Estimated by a model fitted to DFT

formula	method	remark	result
ScSi(111) covered by hexagonal Co(0001)	surrogate r²SCAN+rVV10	-	interface separation energy 3.3 J m⁻²
TlBr(110) covered by NbRuSb(110)	surrogate r²SCAN+rVV10	-	interface separation energy 1.1 J m⁻²
orthorhombic SrZrO3(010) covered by Cu(100)	surrogate r²SCAN+rVV10	this method failed a lab check: work of separation	interface separation energy 1.4 J m⁻²
BaB2Se6(001) covered by RhTe(10-10)	surrogate r²SCAN+rVV10	this method failed a lab check: work of separation	interface separation energy 0.3 J m⁻²
Pnma MoGe2(101) on Ia-3 Ho2O3(100)	surrogate r²SCAN+rVV10	this method failed a lab check: work of separation	interface separation energy 1.4 J m⁻²
TbZn(111) covered by ThGe(100)	surrogate r²SCAN+rVV10	-	interface separation energy 2.1 J m⁻²
MnPS3(001) covered by PtSi(100)	surrogate r²SCAN+rVV10	this method failed a lab check: work of separation	interface separation energy 0.6 J m⁻²
Ag(001) on ZnGa2O4(001)	surrogate r²SCAN+rVV10	this method failed a lab check: a work of adhesion's change between two substrates	work of interfacial separation per unit area 1.1 J m⁻²
AuBr(001) covered by SiGe(110)	surrogate r²SCAN+rVV10	-	interface separation energy 0.3 J m⁻²
Fm-3m NbN(100) on Fm-3m Ir(100)	surrogate r²SCAN+rVV10	-	interface separation energy 4.4 J m⁻²
K2HgO2(001) covered by La2BiO2(101)	surrogate r²SCAN+rVV10	this method failed a lab check: work of separation	interface separation energy 0.7 J m⁻²
SrGd2O4(100) covered by Ir4Si5(100)	surrogate r²SCAN+rVV10	this method failed a lab check: work of separation	interface separation energy 1.5 J m⁻²